ML estimates for materials that may not exist (not first-principles results):

| Crystal | Space group | System | Method | Remark | Result |
|---|---|---|---|---|---|
| tantalum (110) on top of corundum-type gallium oxide (0001) | - | - | ML-r²SCAN+rVV10 with HSE06 band edges | - | φBn 0.61 eV |
| AlAs₁₋ₓSbₓ (x = 0.9375)/InAs₁₋ₓSbₓ (x = 0.25) heterojunction (substrate: InP₀.₆₂₅Sb₀.₃₇₅(001)) | - | - | ML-HSE06 + spin-orbit coupling | this method failed a lab check | valence-band edge of the first layer above that of the second layer -0.11 eV |
| fcc lead (111) on orthorhombic Ru₂Si (010) | - | - | ML-r²SCAN+rVV10 | this method failed a lab check | work of separation 2.10 J m-2 |
| monoclinic chromium(III) sulfate | P2₁/c, no. 14 | chromium–sulfur anti-site defect pair, charge: 0 | ML-r²SCAN+U | - | formation energy of a close antisite pair 3.50 eV |
| xenotime terbium phosphate (110)/orthorhombic lead bromide (101) junction | - | - | ML-r²SCAN+rVV10 with HSE06 band edges | 4f levels left out | valence-band edge of the film above that of the substrate -1.53 eV |
| tetragonal CuSc₂Si₂ | P4/mbm, no. 127 | - | ML-r2SCAN meta-GGA | - | predicted bandgap 0.00 eV |
| amorphous Cr69B22Si9 | - | - | ML-r2SCAN meta-GGA | a learned potential made the glass | formation energy 0.15 eV/atom |
| cubic Al₃₂N₃₁Sb | P4̄3m, no. 215 | (221) slab | an ML model of the study of adsorption in HSE06 (starting from r²SCAN's structures) | - | hydrogen adsorption energy calculated with the HSE06 hybrid functional -1.01 eV |
| orthorhombic BaCa₂Fr₆Np₆O₂₁ | Pmn2₁, no. 31 | - | ML-r2SCAN meta-GGA | - | CBM effective mass 8.9 m₀ |
| vanadium (110) on top of potassium bromide (110) | - | - | ML-r²SCAN+rVV10 with HSE06 band edges | - | φBn 1.06 eV |
| cubic Pd₈Se₈Zr₃ | Fd3̄m, no. 227 | (100) slab | ML-r²SCAN+rVV10 | - | surface energy per unit area 0.76 J m-2 |
| a-S₃₀Se₇₀ | - | - | ML-r²SCAN+rVV10 | a learned potential made the glass | tensile modulus 10.6 GPa |
| hexagonal aluminum | P6₃/mmc, no. 194 | dilute As impurity | ML-r²SCAN+rVV10 | - | solution enthalpy referenced to the pure solute element 0.72 eV |
| triclinic Au₂RaS₄Sm | P1̄, no. 2 | - | ML-HSE06 hybrid DFT | 4f levels left out | predicted bandgap 0.93 eV |
| Fe(110) on B2O3(01−11) (trigonal boria structure) | - | - | ML-r²SCAN+rVV10 | this method failed a lab check | work of separation 0.71 J m-2 |
| rhombohedral indium fluoride | R3̄c, no. 167 | - | ML-r2SCAN meta-GGA | - | εs 5.90 |
| monoclinic Ca₂₀Cu₉Mg₃ | P2/m, no. 10 | - | ML-r2SCAN meta-GGA | - | K0 26.7 GPa |
| RuGa on top of zinc oxide (0001̄) | - | - | ML-r²SCAN with HSE06 band edges | this method failed a lab check | φBn -0.05 eV |
| monoclinic Al₂Ir₂O₂₁P₆ | Cc, no. 9 | - | ML-r²SCANh | - | εs 5.77 |
| Fm-3m Rh(100) on F-43m BP(100) | - | - | ML-r²SCAN+rVV10 with HSE06 band edges | this method failed a lab check | φBn 1.32 eV |
| I41/amd Sn(110) on P63mc CdS(0001)B, fit 4 | - | - | ML-r²SCAN+rVV10 | this method failed a lab check | work of separation 0.77 J m-2 |
| monoclinic BiCa₂MnO₆ | P2₁/m, no. 11 | - | ML-r²SCAN+U | - | hole effective mass 3.08 m₀ |
| Ti6FeNi | I4/mmm | (301) surface | ML-r2SCAN meta-GGA | - | work function φ 4.22 eV |
| rhombohedral Bi₄P₃ | R3̄m, no. 166 | - | ML-r²SCAN+rVV10, quasi-harmonic to first order | - | mean linear thermal expansion coefficient at 300 K from r2SCAN 13.8 ×10⁻⁶ K⁻¹ |